Machine-learning estimates, not calculations

SiC in P63mc, P migration by the interstitial mechanism, 4H, charge 0
functional: surrogate r2SCAN
migration barrier: 1.49 eV

Si2N2O in Cmc21, Ga migration by the interstitial mechanism, orthorhombic, charge +3
functional: ML-estimated r2SCAN
migration barrier: 0.71 eV